Estimates, from a fitted model

# ML-estimated elastic constant C44 [GPa]; ML-estimated melting point [K]
Sr(HO)$_2$ | 12.0 1000
Li$_3$B$_2$H$_9$ | 7.8 510
Er$_{0.3}$Mn$_{0.7}$ | 52 1500
ordered Mg$_{0.5}$Zn$_{0.5}$ | 26.0 830
Pr2Zr2S2O5 | 64 2200
Ni$_{0.89}$Mn$_{0.11}$O$_2$Rb$_2$ | 7.6 1000
NaSrF$_3$ | 25.7 1300
Cs$_{0.89}$Rb$_{1.11}$ | 1.36 310
Zn$_2$FeO$_3$ | 54 1700
Mn$_{0.18}$Ru$_{0.82}$ | 180 2100
TaGaP6O19 | 37.2 1100
BaGa$_3$ | 33.4 1100
Rb2AgYCl6 | 7.1 910
Mn$_2$FeP | 124 1500
SbP | 31.2 920
CaMnHgF$_6$ | 26.8 1000